Surrogate-model predictions

Calculations on interstitial gallium diffusion in Si3N4 (space group P63/m) (β-phase, charge +3) with ML-estimated r2SCAN yield a migration energy of 0.09 eV.
Calculations on the Pd interstitial with charge +2 in ZnSe (space group F-43m) (zinc-blende) with surrogate r2SCAN yield a diffusion barrier of 0.68 eV.
Calculations on Y on B moving with a neighbouring V_B in the -3 charge state in BAs (zinc-blende) with ML-r2SCAN yield a migration barrier of 3.84 eV.
With ML-r2SCAN, we obtain for the interstitial W atom in charge state +6 in bulk 2H-MoS2 an energy barrier for diffusion (excluding formation) of 1.61 eV.